Estimates, from a fitted model

For each compound: ML-estimated band gap [eV]; ML-estimated enthalpy of formation ΔH_f [eV/atom]; ML-estimated melting temperature T_m [K]; ML-estimated highest zone-center phonon frequency [wavenumbers]; ML-estimated thermal conductivity [W/(m K)]
NaVI2O8: 2.50 -1.10 743 928 1.18
MoSe1.7Te0.3008S0.0192: 1.45 -0.69 1453 370 13.9
CoP1.6As0.4O4: 3.37 -1.88 1061 1141 3.12
Sn0.6Si0.4: 0.62 0.04 780 370 16.2
Tl3AsTe3: 0.80 -0.22 573 191 0.374
NaCuCO3F: 3.13 -1.72 936 1638 2.58
YRhSO6: 2.78 -2.14 1466 1107 4.61
TmMn2SbO6: 2.62 -2.46 1933 711 2.94
Cs2SnCl5.9Br0.1: 4.56 -1.80 798 314 0.76
Pnma Mg1.96Zn0.04GeTe4: 0.87 -0.63 1066 293 1.16
CsCrCdTe3: 0.88 -0.69 1087 236 0.62
rhombohedral BaIn2SiTe6 (R3, #146): 1.39 -0.68 1043 380 0.470
NaBr0.15Cl0.85: 7.78 -2.09 1016 189 3.20
LaZn3N3: 1.49 -0.60 1607 608 4.01
cubic Na3PO4 (trisodium phosphate) (I-43m, #217): 6.20 -2.49 1365 1053 2.45
NaTbCdSe3: 2.38 -1.46 1304 205 1.19